Learned estimates of DFT results.

We ran ML-DFT-HSE06 on non-crystalline Ge–As (53 at.% Ge and 47 at.% As) (remark: a learned potential made the glass) and found that its estimated electronic band gap ignoring tail states is 1.57 eV.